Formula, Symmetry, Method, Remark, Estimated Eg [eV]
Ta12Nb38Sn9Ru9, Fmm2, ML-r²SCAN, -, 0.00
Ce(BH4)3, Fm-3c, ML-r²SCAN, -, 1.04
Sr2MoRe2O12, P31m, ML-r²SCAN, -, 3.80
NdMg2Pd9, Fmmm, ML-r²SCAN, 4f levels left out, 0.00
Y6Mg5Si4, Immm, ML-r²SCAN, -, 0.00
La3Ir2Zn, Pnma, ML-r²SCAN, -, 0.00
LiCd3N4, Pmma, ML-r²SCAN, -, 0.00
BaCaBiI, R-3m, ML-r2SCAN+rVV10, -, 1.77